compound & theory & remark & estimated Tauc band gap [eV] \\
\hline
amorphous Ge36Sb19Se45 & ML-r²SCAN with HSE06's shift & a learned potential made the glass; this method failed a lab check & 0.69 \\
a-Si$_{0.48}$Te$_{0.3}$Se$_{0.22}$ & ML-r²SCAN with HSE06's shift & a learned potential made the glass; this method failed a lab check & 1.48 \\
amorphous La64Ti21Au15 oxynitride with 12% N & ML-r²SCAN with HSE06's shift & a learned potential made the glass; this method failed a lab check & 3.52 \\
a-SiBAlO$_{x}$N$_{y}$ (Si:B:Al = 83:11:6, O:N = 44:56) & ML-r²SCAN with HSE06's shift & a learned potential made the glass; this method failed a lab check & 4.98 \\
a-Zr$_{0.12}$Te$_{0.71}$Se$_{0.17}$ & ML-r²SCAN with HSE06's shift & a learned potential made the glass; this method failed a lab check & 0.69 \\
a-AlSiBO$_{x}$N$_{y}$ (Al:Si:B = 92:4:4, O:N = 67:33) & ML-r²SCAN with HSE06's shift & a learned potential made the glass; this method failed a lab check & 4.66 \\
amorphous Zn54Al46 oxynitride with 46% N & ML-r²SCAN with HSE06's shift & a learned potential made the glass; this method failed a lab check & 2.76 \\
a-Hf$_{0.54}$Ti$_{0.16}$Al$_{0.16}$Sr$_{0.14}$O$_{1.78}$ & ML-r²SCAN with HSE06's shift & a learned potential made the glass; this method failed a lab check & 4.47 \\
amorphous Si69Mo17La14 oxynitride with 43% N & ML-r²SCAN with HSE06's shift & a learned potential made the glass; this method failed a lab check & 3.61 \\
amorphous Ti64C21Hf15 oxide & ML-r²SCAN with HSE06's shift & a learned potential made the glass; this method failed a lab check & 4.10 \\
amorphous Ge24S66Se10 & ML-r²SCAN with HSE06's shift & a learned potential made the glass; this method failed a lab check & 2.31 \\
amorphous Si13In9Ga3S75 & ML-r²SCAN with HSE06's shift & a learned potential made the glass; this method failed a lab check & 2.30 \\